# Properties predicted by machine learning for possibly hypothetical materials (not calculations)

Q: What does ML-r2SCAN meta-GGA give for C1 O19 Pt6 Rh3 Zn7 (Cmmm)?
A: The predicted band gap is 0.0 eV.